Estimates, from a fitted model

Each compound, then its ML-estimated band gap [electron volts]
Sm6Sr3Si2O16 is 5.49
OC0.99S0.99N0.99I0.01 is 3.02
BaK2S2O8 is 7.61
LuKP2S5 is 2.49
TaPrO4 is 4.40
K0.04Cs1.96MnSe2 is 2.77
In2Cs2SiS6 (space group Cc) is 3.36
BiZnPO is 0.75
Al2Te2S is 2.55
FeMn2S5 is 1.08
GeBi3GdTe7 is 0.31
ZnEuGeSe4 is 2.15
Ag6PS5F is 2.02
PtHfMg2O6 is 2.83
Gd1.26Sc0.74Se3 is 1.13
Li3ZnB5O10 is 4.69